Estimates from a network trained on simulations for real and hypothetical materials.

When Pd$_{5}$B$_{2}$ (100) on NaMgF$_{3}$ (001) is calculated with ML-r2SCAN+rVV10 with HSE06 band edges (remark: this method failed a lab check), the barrier height Φ$_{Bn}$ is 3.48 eV. We ran ML-r2SCAN with HSE06 band edges on IrSn2 on GaAs(001) (remark: this method failed a lab check) and found that its barrier height Φ$_{Bn}$ is 0.76 eV. When a Ti$_{0.8}$Be$_{0.2}$O$_{1.8}$/GaN gate stack is calculated with ML-r2SCAN with hybrid band edges (remark: a learned potential made the glass; this method failed a lab check), the ΔE$_{c}$ (barrier for electrons) is 0.67 eV. When ordered Ba$_{0.5}$Ca$_{0.5}$BiOF$_{3}$ [Pmma, No. 51] is calculated with ML-r2SCAN, quasi-harmonic to first order, the r²SCAN orientation-averaged coefficient of linear thermal expansion at room temperature is 19.6 10⁻⁶/K. When the PdGa–AlGaN$_{2}$ (0001) interface is calculated with ML-r2SCAN meta-GGA, the specific interfacial energy is 1.63 J m-2. We ran ML-r2SCAN meta-GGA on crystalline Zr$_{3}$W on top of SiO$_{2}$ (remark: a learned potential made the glass; this method failed a lab check) and found that its effective work function is 3.59 eV. When KVZrS$_{3}$ [Cmcm, No. 63] is calculated with ML-r2SCAN meta-GGA, the plasma energy is 1.35 eV. We ran ML-r2SCAN meta-GGA on the GdB$_{6}$–6H-SiC (000$\bar{1}$) interface and found that its specific interfacial energy is 2.21 J m-2.